Output of a DFT surrogate for materials that may not exist (not simulated directly).

When Au5 Sn7 (space group I4mm) is calculated with ML-PBEsol + SOC, the phonon-limited resistivity at 300 K is 30.0 μΩ cm.

When vanadium replacing gallium in Ga3 In1 P4 (space group P-43m) is calculated with an ML model of the study of a defect (r²SCAN, against HSE06's band edges) (remark: further charges may be stable), the defect's formation energy in mid-gap, under the growth that favours it is 1.40 eV.

We ran ML-r²SCAN+rVV10 on As5 Ca2 Cs5 Sr3 (space group P-1) and found that its mean electron effective mass is 0.30 m_e.

When C4H7O4N7 (space group P-1) is calculated with ML-r²SCAN+rVV10, the shear modulus is 8.3 GPa.

When O4 S1 Sr2 W1 (100) (space group P-1) is calculated with ML-r2SCAN, the surface energy is 0.43 J/m2.

We ran ML-r²SCAN+rVV10 on Fm-3m Au(111) on P63/mmc V2GaC(0001) (remark: this method failed a lab check) and found that its work of separation is 4.14 J/m².

We ran an ML model of a dielectric-dependent hybrid + SOC on the β-Al0.75In0.5Ga0.75O3/β-Al0.75In0.25GaO3 heterojunction, (001) orientation, at the in-plane lattice constant of β-Al0.25In0.25Ga1.5O3 (remark: this method failed a lab check) and found that its hole barrier from the first layer into the second is 0.09 eV.

We ran ML-r2SCAN on Ca7 Ho3 Mg14 Pt15 (space group Pc) and found that its formation energy is -0.90 eV/atom.

We ran ML-r²SCAN+rVV10 on Ce1 Np2 Se6 Tl2 (space group P4/mmm) and found that its estimated band gap is 0.03 eV.

We ran ML-r2SCAN on Cr1 Fe1 O3 (100) (space group C2/m) and found that its surface energy is 0.88 J/m2.

When ruthenium dissolved at low concentration in elemental antimony (Sb) (space group R-3m) is calculated with ML-r²SCAN+rVV10, the heat of solution from its element is 1.32 eV.

When Ba1 In2 Sn3 (110) (space group C2/m) is calculated with ML-r2SCAN, the work function is 3.55 eV.